crystal	symmetry	case	method	remark	result
AlNi3Te3O12	P21/m	-	ML-r2SCAN	-	high-frequency dielectric constant ε∞ (r2SCAN) 4.97
SrBa2S3	Immm, orthorhombic	barium interstitial, at the allowed chemical potentials that minimize its formation energy	ML-r2SCAN with HSE06 band edges	further charges may be stable	E_form (EF at midgap) 1.75 eV
NiNaK2B5O10	C2/c, monoclinic	-	ML-r2SCAN	-	electron band mass 19.2 m₀
CoPt6Zn5	Immm	neutral Co vacancy, Co-rich	ML-r2SCAN	-	defect formation enthalpy ΔHf 0.75 eV
TiCaGeO5	C2/c, monoclinic	-	ML-r2SCAN	without LO-TO splitting	highest-frequency Γ mode without LO–TO splitting 878 cm^-1
InGa4	Imma	-	ML-r2SCAN	-	formation energy from the elements 0.11 eV per atom
Pd3NbTi4	P4/mmm, tetragonal	-	ML-r2SCAN	-	formation energy from the elements -0.39 eV per atom
Ga23.1Ge9.7W3.2O63.9 glass	-	-	ML-r2SCAN+rVV10	a learned potential made the glass	mass density (ρ) 5.01 g/cm³
InCd3	Pm-3m, cubic	-	ML-r2SCAN	-	G 7.3 GPa
GaSbTeS glass (atomic ratio Ga:Sb:Te:S = 13:12:6:69)	-	-	ML-r2SCAN+D3	a learned potential made the glass	estimated Eg excluding tail states 1.25 eV
W2CuO6(201) surface	C2/m, monoclinic	-	an ML model of the study of adsorption in HSE06 (starting from r2SCAN's structures)	-	E_ads(H) from HSE06 0.13 eV
Ac8Li3NaCs4S16	Cmcm, orthorhombic	-	ML-r2SCAN+rVV10 and HSE06	-	optical dielectric constant 4.38
Pb(110)/1L α-In2Se3 (octahedral In down)	-	-	ML-r2SCAN+rVV10 with HSE06 band edges	this method failed a lab check	electron Schottky barrier -0.51 eV
Ga8SbAs7S24	P321, trigonal	-	ML-optB86b-vdW	-	formation energy from the elements -0.40 eV per atom
Al3Sc(111)–V2C(111) (ζ-Fe2N type) interface	-	-	ML-r2SCAN+rVV10	this method failed a lab check	work of separation 3.05 J/m²
ullmannite-type NiSbSe	-	Ni and Sb on each other's sites, charge: 0	ML-r2SCAN	-	site-exchange energy for two neighboring atoms 3.48 eV